Surrogate-model predictions

* ScPt3(110) deposited on Yb(111): ML-predicted r²SCAN+rVV10 work of interfacial separation 4.07 J m-2
* Im-3m Ta(111) on Fm-3m AgBr(100): ML-predicted r²SCAN+rVV10 (remark: this method failed a lab check: work of separation) work of interfacial separation 2.53 J m-2
* Mo3Si(110) deposited on PdGe(111): ML-predicted r²SCAN+rVV10 work of interfacial separation 3.85 J m-2
* MoB2(10-14) deposited on Ta2Si(211): ML-predicted r²SCAN+rVV10 work of interfacial separation 3.96 J m-2
* R-3m Bi(0001) on P4/mmm MnAl(001): ML-predicted r²SCAN+rVV10 work of interfacial separation 1.47 J m-2
* Al(111) deposited on Mo3Te4(10-11): ML-predicted r²SCAN+rVV10 work of interfacial separation 0.95 J m-2
* Gd2BiO2(001) deposited on Nd2O2Se(01-11): ML-predicted r²SCAN+rVV10 (remark: this method failed a lab check: work of separation) work of interfacial separation 1.63 J m-2
* Pnma SrRuO3(010) on Pm-3m HoRh(110): ML-predicted r²SCAN+rVV10 work of interfacial separation 4.51 J m-2
* SnWO4(010) deposited on RbTbS2(10-14): ML-predicted r²SCAN+rVV10 work of interfacial separation 0.33 J m-2
* CaMg2As2(0001) deposited on Cs2O(0001): ML-predicted r²SCAN+rVV10 work of interfacial separation 0.21 J m-2
* Ga(001) deposited on MgBe2N2(0001): ML-predicted r²SCAN+rVV10 (remark: this method failed a lab check: work of separation) work of interfacial separation 0.53 J m-2
* Tc(0001) deposited on HfGe2(010): ML-predicted r²SCAN+rVV10 work of interfacial separation 3.75 J m-2
* NbSe2(0001) deposited on CdZnTe2(112) [zincblende (110)]: ML-predicted r²SCAN+rVV10 (remark: this method failed a lab check: work of separation) work of interfacial separation 0.26 J m-2
* Zn(0001) deposited on Sn(101): ML-predicted r²SCAN+rVV10 work of interfacial separation 0.94 J m-2
* Nb3Au(110) deposited on LuRh2(110): ML-predicted r²SCAN+rVV10 work of interfacial separation 5.45 J m-2
* Yb(111) deposited on LaRh2(100): ML-predicted r²SCAN+rVV10 work of interfacial separation 2.53 J m-2
* AlF3(01−12)–AgMg(110) interface: ML-predicted r²SCAN+rVV10 (remark: this method failed a lab check: a work of adhesion's change between two substrates) work of separation (WoS) 0.61 J m-2
* Pd2Si(10-10) deposited on Zr2Si(101): ML-predicted r²SCAN+rVV10 work of interfacial separation 3.62 J m-2
* P63/mmc PtSn(10-10) on I4/mmm TiH2(101): ML-predicted r²SCAN+rVV10 work of interfacial separation 1.25 J m-2
* ZrB2(0001) deposited on CuGaSe2(101): ML-predicted r²SCAN+rVV10 (remark: this method failed a lab check: work of separation) work of interfacial separation 2.86 J m-2
* Fm-3m ThSe(100) on P42/mnm MgF2(100): ML-predicted r²SCAN+rVV10 (remark: this method failed a lab check: work of separation) work of interfacial separation 0.56 J m-2
* Pm-3n Nb3Au(110) on Pm-3m NbRh3(100): ML-predicted r²SCAN+rVV10 work of interfacial separation 4.9 J m-2
* WB2(10-12) deposited on Ti3AlN(100): ML-predicted r²SCAN+rVV10 work of interfacial separation 3.94 J m-2
* fcc Co(100) deposited on Zr3O(11-23): ML-predicted r²SCAN+rVV10 work of interfacial separation 4.44 J m-2